A fitted model's guesses for known or invented materials (not calculations)

We ran ML-r2SCAN on Au₂Cu₂ZrMg₂Ca [P4̄m2] and found that its incompressibility is 84 GPa.